1. amorphous C0.59Sc0.36H0.05 (density 2.788 g/cm³): ML-DFT (r2SCAN) (remark: a learned potential made the glass) static dielectric constant 17.5
2. amorphous Hf0.69B0.15Zr0.13Pb0.03O1.9: ML-DFT (r2SCAN) (remark: a learned potential made the glass) static dielectric constant 17.8
3. amorphous Al25Te32Se43: ML-DFT (r2SCAN) (remark: a learned potential made the glass) static dielectric constant 15.2
4. amorphous silicon aluminum boron oxynitride (Si0.75Al0.16B0.09O0.768N0.738): ML-DFT (r2SCAN) (remark: a learned potential made the glass) static dielectric constant 6.53
5. amorphous Si0.96B0.04O1.98: ML-DFT (r2SCAN) (remark: a learned potential made the glass) static dielectric constant 3.73
6. amorphous Ge45Se40Te15: ML-DFT (r2SCAN) (remark: a learned potential made the glass) static dielectric constant 20.6
7. amorphous Si0.81Y0.13Sr0.06O1.88: ML-DFT (r2SCAN) (remark: a learned potential made the glass) static dielectric constant 5.83
8. amorphous In0.71Zn0.11Ga0.12Ge0.06O1.48: ML-DFT (r2SCAN) (remark: a learned potential made the glass) static dielectric constant 15.0
9. amorphous aluminum scandium oxynitride (Al0.76Sc0.24O1.225N0.183): ML-DFT (r2SCAN) (remark: a learned potential made the glass) static dielectric constant 11.3
10. amorphous Zr47Ta46Al7 oxide: ML-DFT (r2SCAN) (remark: a learned potential made the glass) static dielectric constant 20.1
11. amorphous Cu52Si48 oxide: ML-DFT (r2SCAN) (remark: a learned potential made the glass) static dielectric constant 6.94
12. amorphous Sb32Ge16Te36Se16: ML-DFT (r2SCAN) (remark: a learned potential made the glass) static dielectric constant 37.8
13. amorphous Zn73Cu27 oxide: ML-DFT (r2SCAN) (remark: a learned potential made the glass) static dielectric constant 12.7
14. a-Si0.59Lu0.31Al0.1O1.795: ML-DFT (r2SCAN) (remark: a learned potential made the glass) static dielectric constant 7.23
15. amorphous Zr0.69Al0.31O1.84: ML-DFT (r2SCAN) (remark: a learned potential made the glass) static dielectric constant 19.3
16. amorphous Zr0.55Hf0.27Si0.18Ox: ML-DFT (r2SCAN) (remark: a learned potential made the glass) static dielectric constant 17.9
17. amorphous Hf0.61La0.21Zr0.18O1.9: ML-DFT (r2SCAN) (remark: a learned potential made the glass) static dielectric constant 21.3
18. amorphous As0.45Ga0.32S0.23: ML-DFT (r2SCAN) (remark: a learned potential made the glass) static dielectric constant 14.0
19. amorphous Zn43Sn43Ag14 oxide: ML-DFT (r2SCAN) (remark: a learned potential made the glass) static dielectric constant 15.2
20. amorphous Mg0.56In0.41Ge0.03O1.24: ML-DFT (r2SCAN) (remark: a learned potential made the glass) static dielectric constant 12.8
21. amorphous K90Ti10 oxide: ML-DFT (r2SCAN) (remark: a learned potential made the glass) static dielectric constant 10.5
22. amorphous Ta0.48Hf0.27Si0.25O2.24: ML-DFT (r2SCAN) (remark: a learned potential made the glass) static dielectric constant 12.7
23. amorphous hafnium lutetium silicon oxynitride (Hf0.62Lu0.29Si0.09O0.778N0.718): ML-DFT (r2SCAN) (remark: a learned potential made the glass) static dielectric constant 20.9
24. amorphous hafnium zirconium oxynitride (Hf0.64Zr0.36O1.854N0.098): ML-DFT (r2SCAN) (remark: a learned potential made the glass) static dielectric constant 21.6